compound  symmetry  method  zero-point vibrational energy (ZPVE) [meV atom⁻¹]
LaMg<sub>6</sub>N<sub>12</sub>Nb<sub>3</sub>Pr<sub>2</sub>  I-42m, tetragonal  ML-r2SCAN  67.8
BSe2  P21/c  ML-r²SCAN+rVV10  57.4
sodium lanthanum oxide (NaLaO<sub>2</sub>)  R-3m, rhombohedral  ML-r²SCAN+rVV10  43.4
As<sub>2</sub>O<sub>7</sub>V  P2<sub>1</sub>, monoclinic  ML-r²SCAN+U  79
Sr2AgCl8  Immm  ML-r2SCAN  27.1
As<sub>2</sub>GaNa<sub>3</sub>  C2/c, monoclinic  ML-r²SCAN+rVV10  26.7
CrGa2Fe6F24  C2/c  ML-r²SCAN+U  54.2
KSc(CO3)2  R-3c  ML-r²SCAN+rVV10  101
GeInNdNiO<sub>6</sub>  R-3, rhombohedral  ML-r²SCAN+U  64.6
MgP  R3m, rhombohedral  ML-r²SCAN+rVV10  46.1
B<sub>4</sub>KO<sub>12</sub>Sc<sub>3</sub>  R32, rhombohedral  ML-r2SCAN  92
Y2Mn3Te3O18  R-3c  ML-r2SCAN  76
magnesium antimonate (MgSb<sub>2</sub>O<sub>6</sub>)  C2/c, monoclinic  ML-r²SCAN+rVV10  76
Se<sub>3</sub>SnSr<sub>2</sub>  P-3m1, trigonal  ML-r²SCAN+rVV10  20.2
Sc6C2ON2  C2/m  ML-r2SCAN  66.4
AgAl<sub>2</sub>Ne<sub>3</sub>RhTe<sub>4</sub>  P-1, triclinic  ML-r²SCAN+rVV10  32.7
Fe<sub>3</sub>Nb<sub>2</sub>  P4/mbm, tetragonal  ML-r2SCAN  35.0
BaFGeIn  P4/nmm, tetragonal  ML-r2SCAN  24.9
scandium(III) telluride (Sc<sub>2</sub>Te<sub>3</sub>)  P-31c, trigonal  ML-r2SCAN  24.8
cesium hexafluoroniobate (CsNbF<sub>6</sub>)  R-3, rhombohedral  ML-r2SCAN  47.0
Ba<sub>2</sub>P<sub>2</sub>Zn  Cmc2<sub>1</sub>, orthorhombic  ML-r2SCAN  26.6
GaS<sub>3</sub>Y  R-3, rhombohedral  ML-r2SCAN  36.5
dysprosium niobate (DyNbO<sub>4</sub>)  I4<sub>1</sub>/amd, tetragonal  ML-r2SCAN  66.0
P<sub>2</sub>Pt<sub>2</sub>Zr  I4/mmm, tetragonal  ML-r2SCAN  34.2